bismuth sulfoiodide (BiSI) [P3m1] / ML-r²SCAN+rVV10 / predicted min. direct gap (incl. SOC): 0.87 eV